Rough figures, taken from calculations and perturbed at random

1. α-Al2O3, Hf occupying one Al site immediately neighbouring one Hf atom in place of a host Al atom: approximate HSE06 0/-1 ionization level above the VBM 7.01 eV
2. silicon, nearest-neighbor pair of tin replacing a silicon atom and a Pt_Si substitution: approximate HSE06 transition level above valence band (0/-1) 0.86 eV
3. monoclinic ZrO2, Cl_O-N_O complex: approximate HSE06 (remark: the host may rearrange around Cl_O–N_O(+2)) transition level above valence band (+3/+2) 1.69 eV
4. wurtzite AlN, Y in place of one Al atom beside substitutional Hf on the Al sublattice: approximate HSE06 position of the 0/-1 level above the VBM 5.42 eV
5. zinc-blende GaAs, nearest-neighbor pair of Zn substituting for Ga and a Ga atom occupying an As site: approximate HSE06 ε(+1/0) referenced to the valence band edge -0.02 eV
6. alpha-quartz SiO2 [P3221], carbon substituting for silicon paired with nitrogen substituting for oxygen: approximate HSE06 (remark: the host may rearrange around C_Si–N_O(+1)) E(+1/0) − E_VBM 2.45 eV
7. zinc-blende ZnSe [F-43m], vacant Zn site paired with a vacancy on the Zn site: approximate HSE06 (remark: v_Zn–v_Zn can rearrange into a lower defect) ε(-2/-3) above the valence band maximum 1.09 eV
8. 4H-SiC, Mg_Si-C_i complex: approximate HSE06 (remark: Mg_Si–C_i(+2) can rearrange into a lower defect; Mg_Si–C_i can rearrange into a lower defect) transition level above valence band (+2/+1) 0.75 eV